crystal  symmetry  method  result
Sc₂Al₃Sn₃  Pmmm  ML-r²SCAN  Young's modulus E 65 GPa
Ba₂SrHf  P4mm  ML-r²SCAN  reflectivity (650 nm) 56.2 %